Within ML-r²SCAN, Mg3ZnHgO8 (space group Amm2) is found to have an E_f of -1.5 eV/atom.